None of the values below was calculated or measured; each is a machine-learned estimate of what the named method would yield. Some random noise has been added.

Evaluating the segregation energy per dopant atom for interstitial S in the interfacial region of ZrGe/Si(111) (remark: an idealized interface) with ML-predicted r2SCAN meta-GGA gives -2.3 eV.
Using ML-predicted r2SCAN meta-GGA, we find that the segregation energy (negative when the best interface site is more stable than a site inside the semiconductor) for the F interstitial where a-TiO<sub>2</sub> meets Si(001) (remark: an idealized interface; a learned potential made the glass) is -2.1 eV.
For interstitial Ru in the interfacial region of a-Sc<sub>0.9</sub>Al<sub>0.1</sub>O<sub>1.5</sub>/Si(001) (remark: an idealized interface; a learned potential made the glass), the dopant segregation energy expected from ML-predicted r2SCAN meta-GGA is -0.77 eV.
ML-predicted r2SCAN meta-GGA | Mg on the Ge sublattice at the boundary between Ge(110) and a film of V<sub>3</sub>Ge (remark: an idealized interface) | segregation energy | about -1.7 eV
We report the ML-predicted r2SCAN meta-GGA segregation energy per atom (most stable interface position minus a position inside the semiconductor) for an interface between PtGa<sub>2</sub> and Si(111) containing the W_i defect (remark: an idealized interface) as -2.4 eV.
Density functional theory with ML-predicted r2SCAN meta-GGA puts the segregation energy per atom (most stable interface position minus a position inside the semiconductor) for a substitutional Al atom placed at the K (bcc)-on-SiGe(110) interface (remark: an idealized interface) at -0.49 eV.
The ML-predicted r2SCAN meta-GGA result for the minimum segregation energy (interface minus semiconductor interior, at the most favourable site) of Al at an interstitial site at the buried interface of V<sub>3</sub>Ge-covered SiGe(001) (remark: an idealized interface) is -2.5 eV.
Using ML-predicted r2SCAN meta-GGA, we find that the segregation energy per dopant atom for NiGe on SiGe(110) with S on a host lattice site at the interface (remark: an idealized interface) is -2.6 eV.
Question: For Ni at an interstitial site at the interface of Mo<sub>3</sub>Si on Si(111) (remark: an idealized interface), what is the segregation energy (minimum dopant energy over interface sites minus its energy within the semiconductor) in ML-predicted r2SCAN meta-GGA? Answer: -1.2 eV.
ML-predicted r2SCAN meta-GGA predicts the dopant segregation energy (best interface site relative to the semiconductor interior, negative if the interface is preferred) for Fe at an interstitial site at the interface of Ge(110) with an overlayer of C<sub>49</sub>-TiSi<sub>2</sub> (remark: an idealized interface) to be -4.1 eV.
ML-predicted r2SCAN meta-GGA | the V<sub>3</sub>Ge/Si(001) heterointerface hosting one O atom in an interstitial position (remark: an idealized interface) | interfacial dopant segregation energy | 0.9 eV
